# A fitted model's guesses for real and hypothetical materials (not first-principles results)

[ML-HSE06 on a learned potential's paths] ZnSc2SnN4 (space group I-42m, No. 121), interstitial Zn diffusion, ion charge: 2, path: the easiest: activation energy for migration = 0.8 eV
[ML-r²SCAN] AuYO2 (space group R-3m), (10-11) surface, from the bulk band edges: ionization potential (IP) = 4.1 eV
[ML-r²SCAN] ScGaSiO5 (space group C2): incompressibility = 145 GPa
[ML-r²SCAN] amorphous SiO2/HfO2 with a mixed-oxide dipole layer (75% Mo, 25% Na) (remark: a learned potential made the glass; this method failed a lab check; the HfO2 is largely crystalline): gate threshold voltage shift = -0.76 V
[ML-RPBE] Ga5Si3 (0001) surface (space group P63/mcm, No. 193): N adsorption energy (RPBE) = 0.4 eV
[ML-r²SCAN] BaCo2Si2 (space group I4/mmm, No. 139), Co–Si antisite pair, charge: 0: total energy change on exchanging the positions of two nearby atoms = 3.2 eV
[ML-r2SCAN and r2SCAN+rVV10] RbRhSe2 (space group R-3m, No. 166): low-frequency dielectric constant = 12
[ML-HSE06] CuAgMoS2O2 (space group I-42m, No. 121), vacant Mo site (Vac_Mo) (remark: further charges may be stable): transition level ε(0/−) measured from the VBM = 1.0 eV
[ML-HSE06+SOC] junction between In0.5625Al0.4375As0.875Sb0.125 and Al0.9375In0.0625Sb, strained to InAs (001) (remark: this method failed a lab check): valence band offset ΔEv (positive if lower in In0.0625Al0.9375Sb) = -0.3 eV
[ML-r²SCAN] Ti2Pd3 on InAlAs2(001): specific interfacial energy = 0.4 J m⁻²
[ML-r²SCAN] ZrHfSnC (space group P63mc, No. 186): bare plasma frequency ωpl = 5.0 eV
[ML-r2SCAN+rVV10] melt-quenched amorphous Si0.85Y0.15O1.93 (remark: a learned potential made the glass): formation energy = -3.1 eV per atom